Approximate values from a learned model for materials that may not exist

formula; symmetry; case; functional; result
Tm3FeSi3; C2/m; -; ML-DFT (r2SCAN); ħω_p 1.5 eV
Ba2Ge; Pnma; at 300 K; ML-DFT (r2SCAN); isotope-pure lattice thermal conductivity (LTC) 0.8 W/(m·K)